Within ML-r2SCAN+rVV10, a neutral O vacancy in VSb3O7 in P-1 (O-rich) is found to have a defect formation energy of 3.69 eV.
An Al_Ge center in CaAl2Ge2O8 in P-1, #2 was studied in ML-r2SCAN with HSE06 band edges (remark: further charges may be stable), where its transition level above valence band (0/-1) equals 1.73 eV.
Within ML-r2SCAN+rVV10, C10H7Cu3I2N2S in C2/m, #12 is found to have an estimated band gap of 1.35 eV.
Li3YAu6(10-2) surface in P21/m, #11 was studied in ML-r²SCAN, where its work function equals 3.84 eV.